Surrogate-model predictions

[estimated DFT-HSE06] monoclinic HfO2 (space group P21/c, no. 14), Mg-Be pair (Mg_Hf–Be_i): binding energy (neutral pair from neutral constituents, isolated defects minus complex) = 7.93 eV